| compound | space group | system | theory | remark | trap depth Ec − Et (+/0) [eV] |
|---|---|---|---|---|---|
| Ba4Bi2O | I4mm | La on Ba's site | ML-DFT-HSE06 | further charges may be stable | 0.00 |
| orthorhombic silicon dioxide | C222₁ | F on the O site | ML-DD-RSH-CAM | further charges may be stable | 3.50 |